Output of a DFT surrogate for real and hypothetical materials:

According to ML-r²SCAN, Al and In on each other's sites in InAlO3 (P63/mmc) (charge: 0) has a total energy change on exchanging the positions of two nearby atoms of 1.17 eV.